{"compound": "Y2SnGe", "space_group": "Cmcm", "method": "ML-r²SCAN+rVV10", "cohesive energy [eV per atom]": 4.99}
{"compound": "Sc2InP", "space_group": "Cmcm", "method": "ML-r²SCAN", "cohesive energy [eV per atom]": 4.53}
{"compound": "ordered ZrSn₀.₂₅Si₀.₇₅", "space_group": "#6", "method": "ML-r²SCAN", "cohesive energy [eV per atom]": 5.81}
{"compound": "Ba3WTe5", "space_group": "I-4", "method": "ML-r²SCAN", "cohesive energy [eV per atom]": 4.09}
{"compound": "BaCuO2", "space_group": "R-3m", "method": "ML-r²SCAN", "cohesive energy [eV per atom]": 4.62}
{"compound": "CaZrSn₂N₂", "space_group": "#164", "method": "ML-r²SCAN+rVV10", "cohesive energy [eV per atom]": 5.13}
{"compound": "Y₁₃ZrZn₃InRh₁₀", "space_group": "#216", "method": "ML-r²SCAN", "cohesive energy [eV per atom]": 5.02}
{"compound": "wurtzite-stannite Cu₂ZnGeTe₄", "method": "ML-r²SCAN", "cohesive energy [eV per atom]": 2.97}
{"compound": "Sr₂MgPt₂In₃", "space_group": "#8", "method": "ML-r²SCAN", "cohesive energy [eV per atom]": 3.75}
{"compound": "NbPtGa", "space_group": "#38", "method": "ML-r²SCAN", "cohesive energy [eV per atom]": 5.65}
{"compound": "MgSn2Te5", "space_group": "P-3m1", "method": "ML-r²SCAN+rVV10", "cohesive energy [eV per atom]": 3.00}
{"compound": "Pb₂In₃PaSe₆", "space_group": "#12", "method": "ML-r²SCAN+rVV10", "cohesive energy [eV per atom]": 3.90}
{"compound": "Re₄Co₃Ru", "space_group": "#187", "method": "ML-r²SCAN", "cohesive energy [eV per atom]": 6.35}
{"compound": "AgNiH₅", "space_group": "#15", "method": "ML-r²SCAN", "cohesive energy [eV per atom]": 2.57}
{"compound": "Ni₁₂CoB₅", "space_group": "#71", "method": "ML-r²SCAN", "cohesive energy [eV per atom]": 5.31}
{"compound": "YPdAg₆", "space_group": "#123", "method": "ML-r²SCAN", "cohesive energy [eV per atom]": 3.33}
{"compound": "La₂Co₇", "space_group": "#194", "method": "ML-r²SCAN", "cohesive energy [eV per atom]": 4.49}
{"compound": "Y₃NbO₇", "space_group": "#166", "method": "ML-r²SCAN", "cohesive energy [eV per atom]": 7.15}
{"compound": "Ca₂In₂O₅Se₂", "space_group": "#14", "method": "ML-r²SCAN", "cohesive energy [eV per atom]": 4.59}
{"compound": "Sr₅Ni₉P₇", "space_group": "#174", "method": "ML-r²SCAN", "cohesive energy [eV per atom]": 4.36}
{"compound": "CsHgSb", "space_group": "#194", "method": "ML-r²SCAN+rVV10", "cohesive energy [eV per atom]": 1.97}
{"compound": "La₁₉Yb₇PSe₃₂", "space_group": "#12", "method": "ML-r²SCAN+rVV10", "cohesive energy [eV per atom]": 5.43}
{"compound": "Hf₂ZrAl", "space_group": "#123", "method": "ML-r²SCAN", "cohesive energy [eV per atom]": 5.78}
{"compound": "KLiPaBrCl₆", "space_group": "#12", "method": "ML-r²SCAN+rVV10", "cohesive energy [eV per atom]": 3.98}
{"compound": "Tl3Te2S", "space_group": "Immm", "method": "ML-r²SCAN+rVV10", "cohesive energy [eV per atom]": 2.78}
{"compound": "Ba₄CuInN₆", "space_group": "#14", "method": "ML-r²SCAN+rVV10", "cohesive energy [eV per atom]": 4.34}
{"compound": "Y₁₅Zr₃Zn₂As₄", "space_group": "#47", "method": "ML-r²SCAN", "cohesive energy [eV per atom]": 4.50}
{"compound": "Be₂SnO₄", "space_group": "#11", "method": "ML-r²SCAN", "cohesive energy [eV per atom]": 5.57}
{"compound": "SrAg₂Te₂Se₆", "space_group": "#2", "method": "ML-r²SCAN+rVV10", "cohesive energy [eV per atom]": 3.08}
{"compound": "K4RuO4", "space_group": "P1", "method": "ML-r²SCAN", "cohesive energy [eV per atom]": 3.75}
{"compound": "MgTi₂O₂(VO₄)₂", "space_group": "#14", "method": "ML-r²SCAN+rVV10", "cohesive energy [eV per atom]": 6.30}
{"compound": "NiHf₁₀S₁₀", "space_group": "#65", "method": "ML-r²SCAN", "cohesive energy [eV per atom]": 6.18}